A fitted model's guesses for materials that may not exist

Compound	Functional	Remark	Result
TlBiS₂(0001) with a SrF₂(110) overlayer	ML-r2SCAN+rVV10 with HSE06 band edges	-	valence band offset Ev(SrF₂) − Ev(TlBiS₂) -4.81 eV
LaOBr(001) with a NdN(100) overlayer	ML-r2SCAN+rVV10 with HSE06 band edges	4f levels left out	valence band offset Ev(NdN) − Ev(LaOBr) 4.11 eV
Na₃AgO₂(001) with a MgSc₂S₄(110) overlayer	ML-r2SCAN+rVV10 with HSE06 band edges	-	valence band offset Ev(MgSc₂S₄) − Ev(Na₃AgO₂) -1.33 eV
R-3m CuInO2(01-12) on C2/m As2Te3(100)	ML-r2SCAN+rVV10 with HSE06 band edges	-	valence band offset Ev(CuInO₂) − Ev(As₂Te₃) -0.43 eV